βII-Li3VO4, Li-site Gd | ML-HSE06 (remark: further charges may be stable; 4f levels left out) | (0/-) defect level above the top of the valence band: 5.29 eV
SrAl2SiO3N2 (P-1, no. 2) | ML-r2SCAN (remark: without LO-TO splitting) | highest phonon wavenumber at q = 0 (without LO–TO splitting): 1021 1/cm